A fitted model's guesses for possibly hypothetical materials (not first-principles results):

crystal  space group  functional  remark  top zone-centre optical mode [cm-1]
SrCaFeWO6  C2/m, No. 12  ML-PBEsol+U  without LO-TO splitting  825
CaLaAs2Pt2  Pbcm  ML-r2SCAN meta-GGA  without LO-TO splitting  250
ordered Mg0.5Cd0.5S  P3m1, No. 156  ML-r2SCAN meta-GGA  without LO-TO splitting  337
ordered Ba0.5Sr0.5Zr0.0625Ti0.9375O3  I4mm, No. 107  ML-r2SCAN meta-GGA  without LO-TO splitting  825